Compound; Space group; Method; mh [mₑ]
AuCo₃O₆; P2/m; ML-r²SCAN; 2.7
Sn₄AlSb₅; R3m; ML-r2SCAN+rVV10; 0.4
SnPO₄F; P4/n; ML-r²SCAN; 4
cesium praseodymium sulfate; Pnna; ML-r²SCAN; 12